# Properties predicted by machine learning for possibly hypothetical materials (not calculations)

crystal  functional  remark  modulus of elasticity in tension [GPa]
Fe–Co–Zr–B metallic glass (48 at.% Fe, 32 at.% Co, 5 at.% Zr and 15 at.% B)  ML-DFT (r2SCAN)  a learned potential made the glass; the modulus is about 15% above a fully relaxed glass's  161
a-SiC (atomic ratio Si:C = 81:19, mass density 2.414 g cm⁻³)  ML-r²SCAN+rVV10  a learned potential made the glass  140
Ni–Al–B metallic glass (47 at.% Ni, 28 at.% Al and 25 at.% B)  ML-DFT (r2SCAN)  a learned potential made the glass; the modulus is about 15% above a fully relaxed glass's  159
amorphous Ge15As10Se63Te12  ML-r²SCAN+rVV10  a learned potential made the glass  14.4
amorphous Ga43In29Zn28 oxide  ML-r²SCAN+rVV10  a learned potential made the glass  104
a-ZnSnGaOx (Zn:Sn:Ga = 61:35:4)  ML-r²SCAN+rVV10  a learned potential made the glass  111
amorphous Cu97Ba3 oxynitride with 85% N  ML-r²SCAN+rVV10  a learned potential made the glass  61
a-Hf–Ge–Se–S (55 at.% Hf, 6 at.% Ge, 4 at.% Se and 35 at.% S)  ML-r²SCAN+rVV10  a learned potential made the glass  114
amorphous Fe51Co35Zr14  ML-DFT (r2SCAN)  a learned potential made the glass; the modulus is about 15% above a fully relaxed glass's  137
a-Si-Hf-O-N (cation ratio Si:Hf = 69:31, N/(N+O) = 0.18)  ML-r²SCAN+rVV10  a learned potential made the glass  102
a-Zr–Ge–Sb–Se (9 at.% Zr, 16 at.% Ge, 34 at.% Sb and 41 at.% Se)  ML-r²SCAN+rVV10  a learned potential made the glass  29.8
amorphous silicon hafnium oxide (Si0.6Hf0.4O2)  ML-r²SCAN+rVV10  a learned potential made the glass  80
a-ZrSiYOx (Zr:Si:Y = 56:23:21)  ML-r²SCAN+rVV10  a learned potential made the glass  117
amorphous Ta40Si32Nb22Pb6 oxide  ML-r²SCAN+rVV10  a learned potential made the glass  68
amorphous Ni70N17Si9Cu4  ML-DFT (r2SCAN)  a learned potential made the glass; the modulus is about 15% above a fully relaxed glass's  122
a-TiSrZrOx (Ti:Sr:Zr = 72:16:12)  ML-r²SCAN+rVV10  a learned potential made the glass  108